These calculated values have been blurred a little, so none is exact

With approximate HSE06, we obtain for Sn_int, q = +2 in zinc-blende CdTe a migration barrier (in all three dimensions) of 1.38 eV.
Calculations on diffusing Ag interstitials with charge +1 in ZnSe (zinc-blende) with approximate r2SCAN yield a hopping barrier for long-range diffusion (in all three dimensions) of 0.56 eV.
Calculations on Ta migration by the interstitial mechanism in GeO2 (P3121) (α-quartz, charge +2, unpaired electrons: 1) with approximate r2SCAN (remark: In r2SCAN a form with the displaced host atom further from the guest, or the host further rearranged, lies up to 0.3 eV below the lowest compact form) yield a migration enthalpy (along [0 0 1]) of 1.28 eV.
With approximate r2SCAN, we obtain for the interstitial Hf atom with charge +2 in Y2O3 (Ia-3) (bixbyite) a migration barrier (in all three dimensions) of 2.15 eV.
With approximate r2SCAN, we obtain for N migration by the interstitial mechanism in GaSb (F-43m) (zinc-blende, charge -1) (remark: r2SCAN's barrier changed by -0.35 eV from the smaller supercell to the larger, so it may not be converged in the cell's size; The final single points moved r2SCAN's barrier by +0.31 eV, so it depends on the k-points, or on which electronic state a run finds) a migration barrier (in all three dimensions) of 1.53 eV.
With approximate r2SCAN, we obtain for Br on interstitial sites with charge +1 in Ga2O3 (C2/m) (β-phase) a kinetic barrier to long-range diffusion (along [0 1 0]) of 0.71 eV.
Calculations on Se on Si moving with a neighbouring V_Si with charge +1 in Si (Fd-3m) (diamond-cubic, unpaired electrons: 1) with approximate r2SCAN (remark: The lowest form's or the saddle's largest moves, in the smaller cell and then in HSE06, add up to over 0.8 Å, so HSE06's value is less sure) yield a migration enthalpy (in all three dimensions) of 2.55 eV.
Calculations on C migration by the interstitial mechanism in Si2N2O (Cmc21) (orthorhombic, charge -2) with approximate HSE06 yield a migration barrier (along [0 0 1]) of 2.17 eV.